# ML estimates (not calculations)

Task: estimate the ML-r2SCAN with HSE06 band edges result for a Ta2Co contact on ZnS(110) (remark: this method failed a lab check).
Answer: Schottky barrier Φn 1.13 eV